Approximate values from a learned model

Task: estimate the ML-DFT-PBEsol result for the Cu3Ir2 (10-11) surface [R-3, #148].
Answer: γ_surf 2.21 J m-2

Q: What does ML-r²SCAN+rVV10 give for the Y2Sn2O5Te2 (1 0 1) surface [I4/mmm, #139]?
A: The γ_surf is 0.81 J m-2.

Task: estimate the ML-DFT-r2SCAN result for the W2Ni8Pt (0 0 1) surface [C2/m, #12].
Answer: γ_surf 2.42 J m-2

Q: What does ML-DFT-r2SCAN give for the YbSe2 (1 1 1) surface [I4/mcm, #140]?
A: The γ_surf is 0.56 J m-2.

Task: estimate the ML-DFT-r2SCAN result for the Pb4Sn2DySbO13 (1 0 0) surface [C2, #5].
Answer: γ_surf 0.92 J m-2

Task: estimate the ML-DFT-r2SCAN result for the TiTaC (1 -1 0) surface [P-1, #2].
Answer: γ_surf 2.44 J m-2

Task: estimate the ML-DFT-r2SCAN result for the BiNbO4 (10-10) surface [R3, #146].
Answer: γ_surf 0.68 J m-2

Q: What does ML-DFT-r2SCAN give for the Ca6Zn2Al (1 1 0) surface [Immm, #71]?
A: The γ_surf is 0.63 J m-2.